Surrogate-model predictions

surrogate HSE06 predicts that Fe on Hf's site next to interstitial F in HfO2 (space group Pca21) has an association energy (isolated defects minus complex) for neutral pair from neutral constituents of 0.59 eV.